Surrogate-model predictions

Q: What does ML-HSE06 give for interstitial O next to interstitial vanadium (V, which isn't a vacancy) in monoclinic HfO2 (space group P21/c) (remark: shallow levels aren't counted)?
A: The transition level above valence band (+1/0) is 3.17 eV.